1. In0.375Al0.25Ga0.375As/In0.6875Al0.3125As0.5P0.5 heterostructure, strained to InP (110): ML-HSE06 + SOC (remark: this method failed a lab check) electron barrier from the first layer into the second 0.22 eV
2. Cd0.5Zn0.5Se/Al0.25In0.75As heterostructure, strained to InP (001): ML-HSE06 + SOC (remark: this method failed a lab check) electron barrier from the first layer into the second -0.05 eV
3. In0.3125Ga0.6875As0.875Sb0.125/Ge0.875Si0.125 heterostructure, strained to Ge (001): ML-HSE06 + SOC (remark: this method failed a lab check) electron barrier from the first layer into the second 0.29 eV
4. Ge/Al0.3125Ga0.6875As on GaAs(001): ML-HSE06 + SOC (remark: this method failed a lab check) electron barrier from the first layer into the second 0.20 eV
5. Al0.875Ga0.125As/Si0.5Ge0.5 on AlAs0.8125Sb0.1875(110): ML-HSE06 + SOC (remark: this method failed a lab check) electron barrier from the first layer into the second -0.44 eV
6. In0.4375Ga0.5625P/In0.5625Al0.4375As0.75Sb0.25 on InAs(001): ML-HSE06 + SOC (remark: this method failed a lab check) electron barrier from the first layer into the second 0.14 eV
7. Cd0.125Zn0.875O/GaN on ZnO(10−10): ML-HSE06 + SOC (remark: this method failed a lab check) electron barrier from the first layer into the second 0.57 eV
8. Cd0.875Zn0.125Se/AlSb0.875As0.125 heterostructure, strained to InAs (001): ML-HSE06 + SOC (remark: this method failed a lab check) electron barrier from the first layer into the second 1.19 eV
9. InP/In0.5Al0.5As on InAs(001): ML-HSE06 + SOC (remark: this method failed a lab check) electron barrier from the first layer into the second 0.17 eV
10. MgSe/ZnSe heterostructure, strained to GaAs (001): ML-HSE06 + SOC (remark: this method failed a lab check) electron barrier from the first layer into the second -0.37 eV
11. Al0.4375In0.5625As/InP0.75As0.25 heterostructure, strained to GaAs (001): ML-HSE06 + SOC (remark: this method failed a lab check) electron barrier from the first layer into the second -0.30 eV
12. Ge0.53125Si0.46875/Ge0.1875Si0.8125 heterostructure, strained to Si (110): ML-HSE06 + SOC (remark: this method failed a lab check) electron barrier from the first layer into the second -0.07 eV
13. In0.125Al0.3125Ga0.5625As/Al0.875In0.125As heterostructure, strained to InP (001): ML-HSE06 + SOC (remark: this method failed a lab check) electron barrier from the first layer into the second 0.26 eV
14. Ga0.375Al0.625N/Al0.625In0.375N heterostructure, strained to Al0.1875Ga0.8125N (10−10): ML-HSE06 + SOC (remark: this method failed a lab check) electron barrier from the first layer into the second -1.06 eV
15. In0.375Al0.625As/In0.25Al0.1875Ga0.5625As0.5Sb0.5 on InP(001): ML-HSE06 + SOC (remark: this method failed a lab check) electron barrier from the first layer into the second -0.10 eV
16. Ge0.96875Si0.03125/In0.625Ga0.375As0.8125Sb0.1875 heterostructure, strained to GaAs (001): ML-HSE06 + SOC (remark: this method failed a lab check) electron barrier from the first layer into the second -0.39 eV